Neural-network predictions for materials that may not exist.

| Formula | Functional | Specific interface energy γ$_{i}$ [J/m²] |
|---|---|---|
| HfC deposited on c-BN(001) | ML-DFT-r2SCAN | 4.1 |
| WSi2 on InAs(001) | ML-DFT-r2SCAN | 1.9 |
| Yb deposited on GaSb(110) | ML-DFT-r2SCAN | -2.4 |
| NiP on Si(110) | ML-DFT-r2SCAN | 1.0 |
| RhSn2 on BeTe(110) | ML-DFT-r2SCAN | 0.9 |
| RuSb on GaN(10-10) | ML-DFT-r2SCAN | 1.7 |
| La$_{3}$Se$_{4}$ deposited on Ga$_{2}$AsP(001) | ML-DFT-r2SCAN | 0.6 |
| ReO$_{3}$ deposited on Ga$_{2}$AsP(001) | ML-DFT-r2SCAN | -0.8 |
| Hf$_{2}$Cu deposited on Ge(111) | ML-DFT-r2SCAN | -0.3 |
| VGe$_{2}$ deposited on AlGaN$_{2}$(000-1) | ML-DFT-r2SCAN | 2.0 |
| PtCoO$_{2}$ deposited on Si(110) | ML-DFT-r2SCAN | -5.2 |
| HfB$_{2}$ deposited on CdSe(000-1) | ML-DFT-r2SCAN | 0.8 |
| Ni$_{2}$B deposited on CdTe(001) | ML-DFT-r2SCAN | 1.4 |
| RhSn deposited on ZnSe(001) | ML-DFT-r2SCAN | 1.1 |
| Ti$_{5}$Si$_{3}$ deposited on BeTe(001) | ML-DFT-r2SCAN | 1.0 |
| YSn3 on Ga2AsSb(001) | ML-DFT-r2SCAN | 0.0 |
| CrCo$_{2}$Ga deposited on ZnS(001) | ML-DFT-r2SCAN | 1.5 |
| Cu$_{3}$Se$_{2}$ deposited on AlAs(110) | ML-DFT-r2SCAN | 0.4 |
| ZrNi$_{2}$Si$_{2}$ deposited on AlGaAs$_{2}$(001) | ML-DFT-r2SCAN | 1.0 |
| TiAl$_{2}$ deposited on GaSb(110) | ML-DFT-r2SCAN | 1.1 |
| PtGe$_{2}$ deposited on N-terminated diamond(111) | ML-DFT-r2SCAN | 4.4 |
| W deposited on Cd$_{2}$SeTe(110) | ML-DFT-r2SCAN | 2.0 |
| VSb$_{2}$ deposited on AlGaSb$_{2}$(001) | ML-DFT-r2SCAN | 0.8 |
| Ti$_{3}$Au deposited on 6H-SiC(000-1) | ML-DFT-r2SCAN | 1.2 |
| HfSi$_{2}$ deposited on GaN(10-10) | ML-DFT-r2SCAN | 0.6 |
| ScSb deposited on Cd$_{2}$SeTe(001) | ML-DFT-r2SCAN | -0.4 |
| Nb2AlC on F-terminated diamond(001) | ML-DFT-r2SCAN | -2.3 |
| Ti$_{3}$Pt deposited on GaP(110) | ML-DFT-r2SCAN | 0.0 |
| Rh deposited on AlGaSb$_{2}$(001) | ML-DFT-r2SCAN | -1.2 |
| Na deposited on GaAs(100) | ML-DFT-r2SCAN | -0.6 |
| LaSi deposited on 6H-SiC(000-1) | ML-DFT-r2SCAN | 1.8 |
| NbH$_{2}$ deposited on Ge(111) | ML-DFT-r2SCAN | 1.0 |